SiPTeSe glass (atomic ratio Si:P:Te:Se = 24:19:42:15) | ML-r2SCAN with HSE06's shift (remark: a learned potential made the glass; this method failed a lab check) | estimated Tauc gap 1.08 eV
amorphous Si43Al33Zr24 oxide | ML-r2SCAN with HSE06's shift (remark: a learned potential made the glass; this method failed a lab check) | estimated Tauc gap 5.68 eV
amorphous Sr75Al25 oxynitride with 50% N | ML-r2SCAN with HSE06's shift (remark: a learned potential made the glass; this method failed a lab check) | estimated Tauc gap 2.52 eV
SiAsS glass (atomic ratio Si:As:S = 60:9:31) | ML-r2SCAN with HSE06's shift (remark: a learned potential made the glass; this method failed a lab check) | estimated Tauc gap 1.68 eV
amorphous Al47Si31Cu22 oxide | ML-r2SCAN with HSE06's shift (remark: a learned potential made the glass; this method failed a lab check) | estimated Tauc gap 4.49 eV
amorphous Si51K29P17La3 oxide | ML-r2SCAN with HSE06's shift (remark: a learned potential made the glass; this method failed a lab check) | estimated Tauc gap 6.63 eV
Si–Al–O–N glass (23.4 at.% Si, 17.6 at.% Al, 30.7 at.% O and 28.3 at.% N) | ML-r2SCAN with HSE06's shift (remark: a learned potential made the glass; this method failed a lab check) | estimated Tauc gap 5.11 eV
Bi15.2Si15.2La6.7O63 glass | ML-r2SCAN with HSE06's shift (remark: a learned potential made the glass; this method failed a lab check) | estimated Tauc gap 4.01 eV